{"formula": "CaBi₆As₂PdO₁₅", "sg": "R3", "case": "calculated at 300 K", "xc": "ML-r²SCAN", "κ_lat without phonon-isotope scattering [W/m-K]": 0.93}
{"formula": "CaMg₇Si₄", "sg": "P4̄3m", "xc": "ML-HSE06", "estimated energy band gap [eV]": 0.54}
{"formula": "amorphous Sb37Ge3Te60", "xc": "ML-r²SCAN+rVV10", "remark": "a learned potential made the glass", "ρ [g/cc]": 5.83}
{"formula": "Ba₄SrSn₃O₆F₁₀", "sg": "P1̄", "case": "calculated at 300 K", "xc": "ML-r²SCAN", "κ_lat without phonon-isotope scattering [W/m-K]": 1.35}